Rough figures, taken from calculations and perturbed at random

HfO2 in Pca21, Al on the Hf sublattice next to a single Ta atom replacing Hf
functional: approximate HSE06
binding energy of the pair in charge state -1: 0.19 eV